Machine-learning estimates, not calculations

| compound | system | method | neutral complex dissociation energy [eV] |
|---|---|---|---|
| monoclinic HfO2 | Zr_Hf substitutional defect and an interstitial H atom on neighbouring sites | ML-predicted HSE06 | 0.21 |